Rough figures, taken from calculations and perturbed at random

[approximate HSE] beta-Ga2O3, S_O–Ge_Ga complex (remark: Ge_Ga–S_O(+5) may not be converged; the host may rearrange around Ge_Ga–S_O(+5)): transition level above valence band (+5/+3) = 0.52 eV